a stack with a mixed oxide of indium (75%) and protactinium (25%) between amorphous SiO2 and amorphous HfO2 was studied in ML-DFT (r2SCAN) (remark: a learned potential made the glass; this method failed a lab check; the HfO2 is largely crystalline), where its Vth shift equals -0.115 V.
a stack with a mixed oxide of cerium (50%) and scandium (50%) between amorphous SiO2 and amorphous HfO2 was studied in ML-DFT (r2SCAN) (remark: a learned potential made the glass; this method failed a lab check; the HfO2 is largely crystalline), where its Vth shift equals -0.382 V.
amorphous SiO2/HfO2 with an oxide layer of 75% Ge and 25% Li was studied in ML-DFT (r2SCAN) (remark: a learned potential made the glass; this method failed a lab check; the HfO2 is largely crystalline), where its Vth shift equals -0.387 V.
an amorphous SiO2/HfO2 stack with a layer of yttrium oxide at a cation areal density of 3.6×10¹⁴ cm⁻² was studied in ML-DFT (r2SCAN) (remark: a learned potential made the glass; this method failed a lab check; the HfO2 is largely crystalline), where its Vth shift equals -0.389 V.
a stack with a mixed oxide of tellurium (75%) and zirconium (25%) between amorphous SiO2 and amorphous HfO2 was studied in ML-DFT (r2SCAN) (remark: a learned potential made the glass; this method failed a lab check; the HfO2 is largely crystalline), where its Vth shift equals -0.718 V.
Within ML-DFT (r2SCAN), a stack with a mixed oxide of niobium (75%) and thallium (25%) between amorphous SiO2 and amorphous HfO2 (remark: a learned potential made the glass; this method failed a lab check; the HfO2 is largely crystalline) is found to have a Vth shift of -0.426 V.
an amorphous SiO2/HfO2 stack with a layer of promethium oxide at a cation areal density of 3.6×10¹⁴ cm⁻² was studied in ML-DFT (r2SCAN) (remark: a learned potential made the glass; this method failed a lab check; the HfO2 is largely crystalline), where its Vth shift equals -0.546 V.
Within ML-DFT (r2SCAN), amorphous SiO2/HfO2 with an oxide layer of 75% Ba and 25% Sr (remark: a learned potential made the glass; this method failed a lab check; the HfO2 is largely crystalline) is found to have a Vth shift of -1.325 V.
Within ML-DFT (r2SCAN), a stack with a mixed oxide of aluminum (75%) and strontium (25%) between amorphous SiO2 and amorphous HfO2 (remark: a learned potential made the glass; this method failed a lab check; the HfO2 is largely crystalline) is found to have a Vth shift of -0.286 V.
a stack with a mixed oxide of gadolinium (75%) and gallium (25%) between amorphous SiO2 and amorphous HfO2 was studied in ML-DFT (r2SCAN) (remark: a learned potential made the glass; this method failed a lab check; the HfO2 is largely crystalline), where its Vth shift equals -0.345 V.
a stack with a mixed oxide of silver (50%) and barium (50%) between amorphous SiO2 and amorphous HfO2 was studied in ML-DFT (r2SCAN) (remark: a learned potential made the glass; this method failed a lab check; the HfO2 is largely crystalline), where its Vth shift equals -1.222 V.
a stack with a mixed oxide of sodium (75%) and tungsten (25%) between amorphous SiO2 and amorphous HfO2 was studied in ML-DFT (r2SCAN) (remark: a learned potential made the glass; this method failed a lab check; the HfO2 is largely crystalline), where its Vth shift equals -1.351 V.